Provenance: each value below was estimated by a machine-learned model emulating the named method, and none was calculated or measured. Some random noise has been added.

We report the surrogate r²SCAN interface segregation energy (referenced to the dopant inside the semiconductor, negative if the best interface site attracts it) for one beryllium atom in place of a host Si atom at the interface of ScSi (CrB type) on Si(111) (remark: an idealized interface) as about -1.4 eV.
Next is an extra tungsten atom between lattice sites in the interfacial region of HfGa3 (relaxed from COD 1522705)/Si(110) (remark: an idealized interface), where surrogate r²SCAN puts the segregation energy (final minus initial energy as the dopant leaves the semiconductor interior for the best interface site) at -2.4 eV.
In surrogate r²SCAN, the dopant segregation energy associated with the Ir2Si (Co2Si type)/Si(111) interface with the manganese interstitial (remark: an idealized interface) is -1.7 eV.
Estimated best-site segregation energy (interface minus semiconductor interior) for an interface between Sb (arsenic type) and SiGe(110) containing one scandium atom in an interstitial position (remark: an idealized interface) (surrogate r²SCAN): -1.75 eV.
Surrogate r²SCAN predicts the segregation energy (energy change on moving the dopant from inside the semiconductor to its most stable interface site) for one niobium atom in an interstitial position sitting between the a-Zr0.9Al0.1O1.95 film and the Si(001) surface (remark: an idealized interface; a learned potential made the glass) to be about -0.2 eV.
Our surrogate r²SCAN estimate of the interface segregation energy (referenced to the dopant inside the semiconductor, negative if the best interface site attracts it) for the Yb/Si(110) interface with one aluminum atom in place of a host Si atom (remark: an idealized interface) is -0.7 eV.
The value we adopt for the surrogate r²SCAN interfacial dopant segregation energy of the Cd/Si(110) heterointerface hosting a single carbon interstitial (remark: an idealized interface) is about -1.2 eV.
In surrogate r²SCAN, the interface segregation energy (lowest-energy interface site minus semiconductor bulk site) associated with the scandium interstitial located at the Si(001)/Ag3Sn boundary (remark: an idealized interface) is -1.9 eV.
Applied to gold at an interstitial site at the interface between NbIr and Si(001) (remark: an idealized interface), surrogate r²SCAN gives the best-site segregation energy (interface minus semiconductor interior) as -2.1 eV.
The segregation energy (final minus initial energy as the dopant leaves the semiconductor interior for the best interface site) that surrogate r²SCAN assigns to one gold atom in an interstitial position at the interface between Er and SiGe(001) (remark: an idealized interface) is -3.6 eV.
Question: For the silver interstitial at the junction of Hf2Pd (relaxed from COD 1522586) and Si(001) (remark: an idealized interface), what is the interfacial dopant segregation energy in surrogate r²SCAN? Answer: -2.54 eV.
Applied to the C_Ge substitutional defect at an interface site in the NiSi2/Ge(001) stack (remark: an idealized interface), surrogate r²SCAN gives the interface segregation energy (referenced to the dopant inside the semiconductor, negative if the best interface site attracts it) as -0.1 eV.
Within the surrogate r²SCAN approximation, the dopant segregation energy (best interface site relative to the semiconductor interior, negative if the interface is preferred) for the ScPt (relaxed from COD 1523662)/SiGe(001) heterointerface hosting the Hf_i defect (remark: an idealized interface) takes the value about -1.3 eV.
In this work, the segregation energy (final minus initial energy as the dopant leaves the semiconductor interior for the best interface site) for the aluminum-on-Si substitution at the Si(111) face beneath a layer of WC (remark: an idealized interface) at the surrogate r²SCAN level is about -2.1 eV.
With the surrogate r²SCAN functional, the bulk-to-interface transfer energy (dopant energy at the best interface site minus that in the semiconductor) for the Mg/Si(111) heterointerface hosting the iron interstitial (remark: an idealized interface) works out to about -1.6 eV.
Here the segregation energy (final minus initial energy as the dopant leaves the semiconductor interior for the best interface site) for interstitial chromium in the interfacial region of Na (bcc)/Ge(110) (remark: an idealized interface) is given by surrogate r²SCAN as about -0.9 eV.
The surrogate r²SCAN value of the dopant segregation energy (positive if the dopant prefers the semiconductor interior to every interface site) for a single lithium interstitial at the junction of WN and Si(110) (remark: an idealized interface) is -1.4 eV.
